| Crystal | Space group | Functional | Result |
|---|---|---|---|
| Ni2TiTa3N | Immm | ML-r2SCAN | interband ε2 (1.5 eV) 29.1 |
| C6H10CoN8O6 | C2221 | ML-r²SCAN+rVV10 shifted to the HSE06 gap | efficiency of an ideal solar cell 0.5 μm thick by direct absorption 0.0 % |